Estimates, from a fitted model

Columns: ML-estimated formation enthalpy [eV per atom]; ML-estimated highest phonon frequency [THz]; ML-estimated melting point [K]; ML-estimated bulk modulus [GPa]; ML-estimated volume per atom [Å³]
Si₂NI₅, -0.46, 27.3, 440, 10, 38.0
CaBi₂Se₄, -0.82, 5.48, 1213, 44, 28.1
Ni₂TiBi, -0.34, 6.89, 1409, 130, 15.33
R-3 CoCl3, -0.86, 11.2, 534, 27, 21.1
LiEuPd₂O₆, -1.53, 19.5, 1379, 140, 11.17
Be₃P₂, -0.49, 20.3, 1981, 100, 12.79
Cr5Ga3, -0.10, 8.51, 1417, 140, 13.29
Nb₈B₁₁, -0.81, 23.0, 3130, 270, 10.37